# Properties predicted by machine learning (not first-principles results)

At the ML-r2SCAN+U level, Mg2Nb4CrO11 (Pm) shows a constant-volume specific heat (Cv, 298 K) of 0.513 J/g·K.
According to ML-r2SCAN+U, CaOs2O6 (Pnma) has a constant-volume specific heat (Cv, 298 K) of 0.332 J/g·K.
According to ML-r2SCAN+rVV10, PtTi2Cl (I4/mmm) has a constant-volume specific heat (Cv, 298 K) of 0.282 J/g·K.
According to ML-r2SCAN+rVV10, Tb3NbBr3O4F3 (P63/mcm) has a constant-volume specific heat (Cv, 298 K) of 0.316 J/g·K.
According to ML-r2SCAN+rVV10, Ca2MgSe3 (Pnma) has a constant-volume specific heat (Cv, 298 K) of 0.413 J/g·K.
According to ML-r2SCAN meta-GGA, K2SiBr3N3O18 (R-3) has a constant-volume specific heat (Cv, 298 K) of 0.665 J/g·K.
At the ML-r2SCAN meta-GGA level, RuAl3 (I4/mmm) shows a constant-volume specific heat (Cv, 298 K) of 0.475 J/g·K.
According to ML-r2SCAN+rVV10, Mg2Al2V2Se11S3 (I4/mmm) has a constant-volume specific heat (Cv, 298 K) of 0.393 J/g·K.
According to ML-r2SCAN meta-GGA, AgCoSiS4 (Imma) has a constant-volume specific heat (Cv, 298 K) of 0.465 J/g·K.
At the ML-r2SCAN meta-GGA level, Sc2CuZnAs2O2 (P-4m2) shows a constant-volume specific heat (Cv, 298 K) of 0.436 J/g·K.
At the ML-r2SCAN+rVV10 level, MgCd2Te2O (Cmc21) shows a constant-volume specific heat (Cv, 298 K) of 0.265 J/g·K.
At the ML-r2SCAN+rVV10 level, C6H15BrFe3NaO3 (P31c) shows a constant-volume specific heat (Cv, 298 K) of 0.810 J/g·K.